Estimates, from a fitted model

Each compound, then its ML-estimated room-temperature thermal conductivity [W/m·K]
LiNdSi is 2.7
Mg2Sn3Se8 is 1.2
LiY$_{0.52}$Lu$_{0.48}$F$_4$ is 4.2
TlSbO2 is 2.0
Mg$_{32}$Ir$_6$S$_{21}$ is 9
Eu$_3$Mn$_{1.88}$Fe$_{0.12}$WO$_9$ is 2.5
Cs$_2$RbIn$_{0.1}$Y$_{0.9}$F$_6$ is 0.9
Sr(KO)$_2$ is 3.0
Hf$_3$MnAs$_6$Os$_6$ is 5.4
GeS$_3$ [P$\bar{4}$2$_1$m] is 3.5
NaGaCr$_4$S$_8$ is 2.5
BaPd$_6$ is 27
Cs$_2$Sr$_3$(P$_2$O$_7$)$_2$ is 1.2
K$_3$In$_3$Si$_7$S$_{20}$ is 1.1
RbAsS₂ is 1.2
Cd$_{0.74}$Zn$_{0.26}$Te is 2.6